rhombohedral YPaO4 (R-3m, no. 166) by ML-r²SCANh, of the electrons alone, at long wavelengths => birefringence 0.04
orthorhombic Cu2SrO3 (Pmmn, no. 59) by ML-HSE06 => birefringence 0.61
Rb21PbBr7O8 (P1) by ML-r²SCAN and r²SCAN+rVV10 => birefringence 0.01
monoclinic SrNpO4 (C2/m, no. 12) by ML-HSE06 => birefringence 0.44
Gd2Si2O7 (C2/m) by ML-HSE06, on the structure from r²SCAN, of the electrons alone, at long wavelengths => birefringence 0.06
monoclinic MgCr2O7 (P2_1, no. 4) by ML-r2SCAN => birefringence 0.12
rhombohedral BaMg2(PO4)2 (R-3, no. 148) by ML-r2SCAN => birefringence 0.01
triclinic B6H12GaN8O8 (P-1, no. 2) by ML-HSE06 => birefringence 0.12
orthorhombic Tb2TiO5 by ML-r2SCAN => birefringence 0.04
monoclinic Zn5In2S8 (P2, no. 3) by ML-r2SCAN => birefringence 0.02
triclinic Ga27P25N2 (P1, no. 1) by ML-r²SCAN, of the electrons alone, at long wavelengths => birefringence 0.02
cubic Ba2Ta2O7 (Fd-3m, no. 227) by ML-HSE06, of the electrons alone, at long wavelengths => birefringence 0.00